{"formula": "1L α-In2Se3 (octahedral In down)/V(110)", "xc": "ML-r2SCAN+rVV10 with HSE06 band edges", "remark": "this method failed a lab check", "n-type Schottky barrier height [eV]": 0.38}
{"formula": "1L phosphorene/Co(0001)", "xc": "ML-r2SCAN+rVV10 with HSE06 band edges", "remark": "this method failed a lab check", "n-type Schottky barrier height [eV]": 0.57}
{"formula": "1L WSi2N4/Td-WTe2", "xc": "ML-r2SCAN+rVV10 with HSE06 band edges", "remark": "this method failed a lab check", "n-type Schottky barrier height [eV]": 1.58}
{"formula": "1L GeS/HfTe2", "xc": "ML-r2SCAN+rVV10 with HSE06 band edges", "remark": "this method failed a lab check", "n-type Schottky barrier height [eV]": 1.72}
{"formula": "1L PdSe2/Ga(010)", "xc": "ML-r2SCAN+rVV10 with HSE06 band edges", "remark": "this method failed a lab check", "n-type Schottky barrier height [eV]": 0.93}
{"formula": "monolayer GaTe on TiTe2", "xc": "ML-r2SCAN+rVV10 with HSE06 band edges", "remark": "this method failed a lab check", "n-type Schottky barrier height [eV]": 1.33}
{"formula": "monolayer BiOI on 1T-TaS2", "xc": "ML-r2SCAN+rVV10 with HSE06 band edges", "remark": "this method failed a lab check", "n-type Schottky barrier height [eV]": 0.45}
{"formula": "1L Bi2Te3/TiN(100)", "xc": "ML-r2SCAN+rVV10 with HSE06 band edges", "remark": "this method failed a lab check", "n-type Schottky barrier height [eV]": -0.89}
{"formula": "1L ZrNCl/NiSi2(111)", "xc": "ML-r2SCAN+rVV10 with HSE06 band edges", "remark": "this method failed a lab check", "n-type Schottky barrier height [eV]": 0.25}
{"formula": "1L PbI2/NiSi2(110)", "xc": "ML-r2SCAN+rVV10 with HSE06 band edges", "remark": "this method failed a lab check", "n-type Schottky barrier height [eV]": 0.31}
{"formula": "1L HfS2/Mg(0001)", "xc": "ML-r2SCAN+rVV10 with HSE06 band edges", "remark": "this method failed a lab check", "n-type Schottky barrier height [eV]": 0.26}
{"formula": "1L BiOI/PdBi2", "xc": "ML-r2SCAN+rVV10 with HSE06 band edges", "remark": "this method failed a lab check", "n-type Schottky barrier height [eV]": -0.48}
{"formula": "1L BiOCl/PtTe", "xc": "ML-r2SCAN+rVV10 with HSE06 band edges", "remark": "this method failed a lab check", "n-type Schottky barrier height [eV]": 0.15}
{"formula": "1L GaS/TiN(100)", "xc": "ML-r2SCAN+rVV10 with HSE06 band edges", "remark": "this method failed a lab check", "n-type Schottky barrier height [eV]": 0.23}
{"formula": "1L PtSe2/TiN(100)", "xc": "ML-r2SCAN+rVV10 with HSE06 band edges", "remark": "this method failed a lab check", "n-type Schottky barrier height [eV]": 0.49}
{"formula": "monolayer HfS2 on As(0001)", "xc": "ML-r2SCAN+rVV10 with HSE06 band edges", "remark": "this method failed a lab check", "n-type Schottky barrier height [eV]": 0.24}
{"formula": "monolayer HfS2 on Au(100)", "xc": "ML-r2SCAN+rVV10 with HSE06 band edges", "remark": "this method failed a lab check", "n-type Schottky barrier height [eV]": 0.33}
{"formula": "1L PtTe2/Sn(101)", "xc": "ML-r2SCAN+rVV10 with HSE06 band edges", "remark": "this method failed a lab check", "n-type Schottky barrier height [eV]": 0.70}
{"formula": "1L SnS2/HfSiS", "xc": "ML-r2SCAN+rVV10 with HSE06 band edges", "remark": "this method failed a lab check", "n-type Schottky barrier height [eV]": 0.25}
{"formula": "monolayer GaTe on Y(10-10)", "xc": "ML-r2SCAN+rVV10 with HSE06 band edges", "remark": "this method failed a lab check", "n-type Schottky barrier height [eV]": 1.23}
{"formula": "1L antimonene/Tl(0001)", "xc": "ML-r2SCAN+rVV10 with HSE06 band edges", "remark": "this method failed a lab check", "n-type Schottky barrier height [eV]": 0.55}
{"formula": "1L GaSe/VTe2", "xc": "ML-r2SCAN+rVV10 with HSE06 band edges", "remark": "this method failed a lab check", "n-type Schottky barrier height [eV]": 1.42}
{"formula": "1L MoSSe (Se side down)/PdBi2", "xc": "ML-r2SCAN+rVV10 with HSE06 band edges", "remark": "this method failed a lab check", "n-type Schottky barrier height [eV]": 0.51}
{"formula": "monolayer PdS2 on CoSi2(111)", "xc": "ML-r2SCAN+rVV10 with HSE06 band edges", "remark": "this method failed a lab check", "n-type Schottky barrier height [eV]": 0.76}